Learned estimates of DFT results for real and hypothetical materials (not calculations):

According to ML-DFT (r2SCAN), the BaHfF6 (01-15) surface (R-3m) (from the bulk band edges) has an ionization energy of 9.56 eV. At the ML-r2SCAN+U level, the Sr4Ge3O10 (0 0 1) surface (Cmce) (from the bulk band edges) shows an ionization energy of 6.26 eV.